Ir1 Ti2 [I4/mmm], Ir_Ti + Ti_Ir antisite pair, charge: 0 by ML-DFT-r2SCAN -> site-exchange energy for two neighboring atoms 2.4 eV
NbON [P21/c], N and O on each other's sites, charge: 0 by ML-DFT-r2SCAN -> site-exchange energy for two neighboring atoms 0.7 eV
Ga2 O4 Zn1 [Imma], Ga_Zn + Zn_Ga antisite pair, charge: 0 by ML-DFT-r2SCAN -> site-exchange energy for two neighboring atoms -0.1 eV
Mo1 O3 Sr1 [Pnma], Sr_Mo + Mo_Sr antisite pair, charge: 0 by ML-r2SCAN+U -> site-exchange energy for two neighboring atoms 4.1 eV
Ca1 Cu1 Zn1 [P6_3/mmc], Cu_Zn + Zn_Cu antisite pair, charge: 0 by ML-DFT-r2SCAN -> site-exchange energy for two neighboring atoms 0.1 eV
Lu2 O6 Se1 [P321], Lu_Se + Se_Lu antisite pair, charge: 0 by ML-DFT-r2SCAN -> site-exchange energy for two neighboring atoms 3.7 eV
PrSc2LaPt [P4/mmm], Sc and Pr on each other's sites, charge: 0 by ML-DFT-r2SCAN -> site-exchange energy for two neighboring atoms 0.3 eV
In1 O18 Sc2 V2 W3 [P2_1], W_Sc + Sc_W antisite pair, charge: 0 by ML-DFT-r2SCAN -> site-exchange energy for two neighboring atoms 1.4 eV